# A fitted model's guesses (not first-principles results)

Within ML-r²SCAN+rVV10, amorphous B62Si38 (2.514 g/cm3) (remark: a learned potential made the glass) is found to have a Young's modulus E of 206 GPa. the (013) Ca2ZnTiO5 surface (Pnma, No. 62) was studied in ML-r²SCAN+rVV10, where its ionization potential equals 5.53 eV. Sr3Zr4B2N5 (Pmc2_1, No. 26) was studied in ML-r2SCAN, where its compression modulus equals 120 GPa. Within ML-r²SCAN+rVV10, orthorhombic Rb2PtS2(011) grown on cubic InP(110) (remark: this method failed a lab check) is found to have a work of separation W_sep of 0.35 J m-2. Within ML-r2SCAN, Sc6AlSn (Pm-3m) is found to have a formation energy per atom of -0.36 eV/atom. Within ML-HSE06 with spin–orbit coupling, the interface of In0.5625Al0.4375As0.375P0.625 with Hg0.3125Zn0.6875S0.5Se0.5, pseudomorphic on GaAs(110) (remark: this method failed a lab check) is found to have a hole barrier from the first layer into the second layer of 0.50 eV. Within ML-r2SCAN, the (11-1) NiIrGe2 surface (C2/m, No. 12) is found to have an E_surf of 1.53 J m-2. Within ML-r2SCAN, Ti3Cu4 on GaN(0001) is found to have an interfacial energy per unit area (γ_int) of -0.32 J m-2.